Estimates, from a fitted model

ML-estimated elastic constant C12 [GPa]:
Fe₀.₉Pd₀.₁: 130
EuMn₁₂: 39
ZnCu₀.₇Mn₀.₃: 80
Mg3Al2Ge3O12: 110
Er₂FeB₃: 70
Ta₂O: 180
Ta0.83W0.17: 160
SmNi₂B₂N: 140
Se₀.₉O₀.₁: 9
Cs2NaScCl4.8Br1.2: 13
SiCu₂O₄: 110
MoTaV: 170
Ce₅AuPb₃: 26
PrMnTl: 25
Ta₅Sn₃: 130
Cs0.04Rb0.96Cl: 6.1
Eu₃Ga₃SbP₄: 29
Sn₀.₉₅Ge₀.₀₅: 36
MoC: 220
RbGdF4: 32
Re₀.₇₇Fe₀.₂₃: 240
Zn₂Si: 47
Pt₀.₀₃Au₀.₉₇: 160
TmB₂Pd₂N [I4/mmm, tetragonal]: 160